ML-r2SCAN predicts that tetragonal Ca3LaAl4Sn4Pt8 [P4/mmm] has an Im ε_inter at ħω = 0.5 eV of 78.
ML-r2SCAN predicts that orthorhombic Nb3TlC [Amm2] has an Im ε_inter at ħω = 0.5 eV of 56.
ML-r2SCAN predicts that Ir4Ga3Ba [P4/mmm] has an Im ε_inter at ħω = 0.5 eV of 32.9.
ML-r2SCAN gives KPdAl2 [Cmcm] an Im ε_inter at ħω = 0.5 eV of 38.4.
ML-r2SCAN gives orthorhombic RhSb3B [Immm] an Im ε_inter at ħω = 0.5 eV of 18.6.
ML-r2SCAN gives NpPt [Pmmn] an Im ε_inter at ħω = 0.5 eV of 47.
ML-r2SCAN gives triclinic DyZr4Ga24Si4 [P-1] an Im ε_inter at ħω = 0.5 eV of 105.
ML-r2SCAN gives YbMg21SiIr14Pd9 [P-3m1] an Im ε_inter at ħω = 0.5 eV of 89.
ML-r2SCAN gives orthorhombic Y3Tc4Ge2Si2 [Immm] an Im ε_inter at ħω = 0.5 eV of 53.
ML-r2SCAN predicts that trigonal EuCd2P2 [P-3m1] has an Im ε_inter at ħω = 0.5 eV of 9.3.
ML-r2SCAN predicts that tetragonal Y2IMgO [P4/mmm] has an Im ε_inter at ħω = 0.5 eV of 21.3.
ML-r2SCAN gives tetragonal Ta6CrMg [I4/mmm] an Im ε_inter at ħω = 0.5 eV of 85.